Surrogate-model predictions

Crystal  System  Functional  Migration barrier [eV]
iridium  iridium-vacancy-assisted migration of iridium-site lutetium  ML-r²SCAN  2.73
bixbyite scandium oxide  interstitial molybdenum (Mo_i) diffusion, neutral charge state  ML-HSE06  2.06